Surrogate-model predictions for real and hypothetical materials (not simulated directly):

Compound, Symmetry, Theory, R at the reflectance dip [%]
hexagonal Zr6GaGe, "P-6m2, #187", ML-r2SCAN, 52.2
cubic ScTaZn4, "F-43m, #216", ML-r2SCAN, 41.8
Sr6Mn5, Immm, ML-r2SCAN, 43.3
TaFePdHf, P4mm, ML-r2SCAN, 45.6
tetragonal Mg2Sn3, "I4/mmm, #139", ML-r2SCAN, 73.8
orthorhombic Ba6Pt5, "Immm, #71", ML-r2SCAN, 32.8
hexagonal Ca2Mn3Pt, "P63/mmc, #194", ML-r2SCAN, 44.4
Ag4TiZn5, P4/mmm, ML-r2SCAN, 56.4
Ni2PtTe2, P21/m, ML-r2SCAN, 41.0
orthorhombic Au3Al, "Pmmn, #59", ML-r2SCAN, 49.4
tetragonal AuPd2Sb2, "I4/mmm, #139", ML-r2SCAN, 53.7
orthorhombic HgSbTe2S3, "Cmm2, #35", ML-r²SCAN+rVV10, 38.8
monoclinic RhAuSe4, "C2/c, #15", ML-r²SCAN+rVV10, 41.6
BiSiSe2, R-3m, ML-r2SCAN, 48.5
tetragonal Y4Rh3Pt9, "I4/mmm, #139", ML-r2SCAN, 52.0
monoclinic Y4Mg5In, "C2/m, #12", ML-r2SCAN, 51.6